Estimated by a model fitted to DFT

We ran estimated HSE06 hybrid DFT on a tungsten-for-aluminum substitution paired with a chlorine-for-oxygen substitution in alpha-aluminum oxide (remark: shallow levels aren't counted) and found that its E_CBM - E(3-/4-) is 0.02 eV.

When a tellurium-for-oxygen substitution paired with a strontium-for-beryllium substitution in wurtzite beryllium oxide is calculated with estimated HSE06 hybrid DFT (remark: shallow levels aren't counted), the E_CBM - E(3+/2+) is 8.9 eV.

When a silicon-for-oxygen substitution paired with a gallium-for-zirconium substitution in m-zirconium dioxide is calculated with ML-predicted HSE06 hybrid DFT (remark: shallow levels aren't counted), the E_CBM - E(3+/+) is 2.12 eV.

When Be on Ge's site next to Ga on Ge's site in diamond-cubic Ge [Fd-3m] is calculated with ML-predicted HSE06 hybrid DFT (remark: shallow levels aren't counted), the E_CBM - E(2-/3-) is 0.35 eV.

When a zinc-for-boron substitution paired with nitrogen on the boron site in h-boron nitride is calculated with ML-estimated HSE06 hybrid DFT (remark: shallow levels aren't counted), the E_CBM - E(+/0) is 4 eV.

When Al on Mg's site next to interstitial Cr in MgO [Fm-3m] is calculated with ML-predicted HSE06 hybrid DFT (remark: shallow levels aren't counted), the E_CBM - E(2+/+) is 2.07 eV.

We ran ML-estimated HSE06 hybrid DFT on a vacancy of As next to interstitial F in zinc-blende GaAs [F-43m] (remark: shallow levels aren't counted) and found that its E_CBM - E(0/2-) is 0.18 eV.

We ran ML-HSE06 hybrid DFT on F on O's site next to Mo on Ga's site in beta-Ga2O3 [C2/m] (remark: shallow levels aren't counted) and found that its E_CBM - E(2+/+) is 1.6 eV.